Estimates from a network trained on simulations for possibly hypothetical materials (not calculations)

## Bi7InS12 [Pm]
ML-HSE06 results
estimated bandgap: 1.60 eV

## Y2Lu2Ag2C [C2/m]
ML-r2SCAN results
modulus of elasticity in shear: 31.7 GPa

## MgV3(P2O7)2 [P21/c]
ML-r2SCAN+U results
E_f: -2.53 eV atom⁻¹

## Mg8In5SnPd [I-4m2]
ML-r2SCAN results
E_f: -0.19 eV atom⁻¹

## Sc2TiC2(0001) surface [P-3m1]
ML-r2SCAN+D4 results
work function φ: 4.14 eV

## Ag2ICl6 [C2/c]
ML-r2SCAN+rVV10 results
modulus of elasticity in shear: 6.5 GPa

## film of HfO2 (011) (Pbca) on orthorhombic BiNbO4 (100)
ML-r2SCAN+rVV10 with HSE06 band edges results
valence band step from the substrate to the film: -0.12 eV

## MgNiO2 [P2]
ML-r2SCAN+U and HSE06 results
εs: 10.2

## MgAgCuSiTe4 [I-4]
ML-HSE06+D3 results
estimated bandgap: 1.56 eV

## Ba2PbZrO6 [Fm-3m], (110) surface
ML-r2SCAN results
ionization energy: 5.95 eV

## a-(SnO2)0.503(P2O5)0.198(SiO2)0.299
ML-r2SCAN+rVV10 results
remark: a learned potential made the glass
mass density: 3.95 g/cm3

## a-Ge37Sb17Te46 (at.%)
an ML model of a learned potential results
mass density: 5.66 g/cm3

## a-(Bi2O3)0.588(WO3)0.246(Nb2O5)0.114(Ta2O5)0.053
ML-r2SCAN+rVV10 results
remark: a learned potential made the glass
mass density: 7.70 g/cm3

## LaRh2GaAs [P4/nmm]
ML-r2SCAN results
unscreened plasma frequency: 3.68 eV

## Mg2Ta5HC5 [R3m]
ML-r2SCAN results
modulus of elasticity in shear: 119 GPa

## PtRhSbO6 [P-31c]
ML-r2SCAN results
me*: 1.53 m₀